{"compound": "W(110) bonded to Ti-terminated CaTiO3(010) (orthorhombic perovskite structure)", "method": "ML-r2SCAN+rVV10", "remark": "this method failed a lab check", "Young's contact angle [deg]": 115}
{"compound": "Tl(0001) on Y2Si2O7(110) (thortveitite structure)", "method": "ML-r2SCAN+rVV10", "remark": "this method failed a lab check", "Young's contact angle [deg]": 88}
{"compound": "Ce(111) bonded to Sn-terminated Ti2SnC(0001) (211 MAX structure)", "method": "ML-r2SCAN+rVV10", "remark": "this method failed a lab check", "Young's contact angle [deg]": 15}
{"compound": "Nb(110) bonded to B-terminated TaB2(0001) (aluminium diboride structure)", "method": "ML-r2SCAN+rVV10", "remark": "this method failed a lab check", "Young's contact angle [deg]": 6}